Learned estimates of DFT results for possibly hypothetical materials

At the ML-r2SCAN with hybrid band edges level, the interface between a-La0.7Ti0.3O1.41N0.16 and 4H-SiC (remark: a learned potential made the glass; this method failed a lab check) shows an electron barrier from 4H-SiC into La0.7Ti0.3O1.41N0.16 of 0.17 eV.
According to ML-r2SCAN with hybrid band edges, the interface between a-Er2Ge2O7 and monolayer WS2 (remark: a learned potential made the glass; this method failed a lab check; 4f levels left out) has an electron barrier from WS2 into Er2Ge2O7 of 1.39 eV.
At the ML-r2SCAN with hybrid band edges level, the interface between a-Al0.8Sn0.2O1.6 and monolayer MoTe2 (remark: a learned potential made the glass; this method failed a lab check) shows an electron barrier from MoTe2 into Al0.8Sn0.2O1.6 of 0.29 eV.
According to ML-r2SCAN with hybrid band edges, the interface between a-Si0.9La0.1O1.95 and 4H-SiC (remark: a learned potential made the glass; this method failed a lab check) has an electron barrier from 4H-SiC into Si0.9La0.1O1.95 of 2.86 eV.
At the ML-r2SCAN with hybrid band edges level, the interface between a-B0.8Ba0.2O1.4 and GaN (remark: a learned potential made the glass; this method failed a lab check) shows an electron barrier from GaN into B0.8Ba0.2O1.4 of 3.34 eV.
At the ML-r2SCAN with hybrid band edges level, the interface between a-Mg0.6Be0.4O0.79N0.34 and GaN (remark: a learned potential made the glass; this method failed a lab check) shows an electron barrier from GaN into Mg0.6Be0.4O0.79N0.34 of 1.17 eV.
At the ML-r2SCAN with hybrid band edges level, the interface between a-Er0.6Ga0.4O1.5 and AlGaAs2 (remark: a learned potential made the glass; this method failed a lab check; 4f levels left out) shows an electron barrier from AlGaAs2 into Er0.6Ga0.4O1.5 of 0.55 eV.
According to ML-r2SCAN with hybrid band edges, the interface between a-HfMgO3 and monolayer MoS2 (remark: a learned potential made the glass; this method failed a lab check) has an electron barrier from MoS2 into HfMgO3 of 2.99 eV.
According to ML-r2SCAN with hybrid band edges, amorphous Al1O0.6N0.6 on Si (remark: a learned potential made the glass; this method failed a lab check) has an electron barrier from Si into Al1O0.6N0.6 of 1.07 eV.
At the ML-r2SCAN with hybrid band edges level, the interface between a-Al2Hf2O7 and AlGaAs2 (remark: a learned potential made the glass; this method failed a lab check) shows an electron barrier from AlGaAs2 into Al2Hf2O7 of 1.52 eV.
At the ML-r2SCAN with hybrid band edges level, amorphous Si0.8Sr0.2O1.8 on monolayer WSe2 (remark: a learned potential made the glass; this method failed a lab check) shows an electron barrier from WSe2 into Si0.8Sr0.2O1.8 of 2.16 eV.
At the ML-r2SCAN with hybrid band edges level, the interface between a-B0.9Ti0.1N1.03 and SiGe (remark: a learned potential made the glass; this method failed a lab check) shows an electron barrier from SiGe into B0.9Ti0.1N1.03 of 1.98 eV.
At the ML-r2SCAN with hybrid band edges level, the interface between a-Mg2Ta2O7 and InGaP2 (remark: a learned potential made the glass; this method failed a lab check) shows an electron barrier from InGaP2 into Mg2Ta2O7 of 1.74 eV.
According to ML-r2SCAN with hybrid band edges, the interface between a-Y0.7Nb0.3O1.8 and InGaAs2 (remark: a learned potential made the glass; this method failed a lab check) has an electron barrier from InGaAs2 into Y0.7Nb0.3O1.8 of 2.26 eV.
At the ML-r2SCAN with hybrid band edges level, the interface between a-Ba0.6Si0.4O1.4 and SiGe3 (remark: a learned potential made the glass; this method failed a lab check) shows an electron barrier from SiGe3 into Ba0.6Si0.4O1.4 of 2.56 eV.
According to ML-r2SCAN with hybrid band edges, amorphous GaTmO3 on GaAs (remark: a learned potential made the glass; this method failed a lab check; 4f levels left out) has an electron barrier from GaAs into GaTmO3 of 1.05 eV.
According to ML-r2SCAN with hybrid band edges, the interface between a-Ba0.7Ti0.3O1.3 and GaN (remark: a learned potential made the glass; this method failed a lab check) has an electron barrier from GaN into Ba0.7Ti0.3O1.3 of 1.55 eV.
According to ML-r2SCAN with hybrid band edges, the interface between a-Ti2Sc2O7 and monolayer WS2 (remark: a learned potential made the glass; this method failed a lab check) has an electron barrier from WS2 into Ti2Sc2O7 of 0.88 eV.
At the ML-r2SCAN with hybrid band edges level, the interface between a-Ga2Be2O5 and GaN (remark: a learned potential made the glass; this method failed a lab check) shows an electron barrier from GaN into Ga2Be2O5 of 1.29 eV.
At the ML-r2SCAN with hybrid band edges level, amorphous Si0.6Ca0.4O1.6 on GaN (remark: a learned potential made the glass; this method failed a lab check) shows an electron barrier from GaN into Si0.6Ca0.4O1.6 of 3.10 eV.
At the ML-r2SCAN with hybrid band edges level, the interface between a-Zr0.8Ta0.2O2.1 and monolayer MoTe2 (remark: a learned potential made the glass; this method failed a lab check) shows an electron barrier from MoTe2 into Zr0.8Ta0.2O2.1 of 1.10 eV.
At the ML-r2SCAN with hybrid band edges level, the interface between a-Ba0.8Zr0.2O1.2 and 4H-SiC (remark: a learned potential made the glass; this method failed a lab check) shows an electron barrier from 4H-SiC into Ba0.8Zr0.2O1.2 of -0.23 eV.
At the ML-r2SCAN with hybrid band edges level, the interface between a-Nb0.8Ta0.2O2.5 and SiGe (remark: a learned potential made the glass; this method failed a lab check) shows an electron barrier from SiGe into Nb0.8Ta0.2O2.5 of 0.47 eV.
At the ML-r2SCAN with hybrid band edges level, the interface between a-B0.6La0.4O1.5 and Si (remark: a learned potential made the glass; this method failed a lab check) shows an electron barrier from Si into B0.6La0.4O1.5 of 2.57 eV.